## phosphorene monolayer/Pt$_3$Sn(111)
ML-r2SCAN+rVV10 with HSE06 band edges results
remark: this method failed a lab check
n-type SBH: 0.44 eV

## C$_{14}$H$_{10}$N$_2$O$_5$Mg (#13)
ML-r2SCAN+rVV10 results
average electron effective mass: 6.2 m₀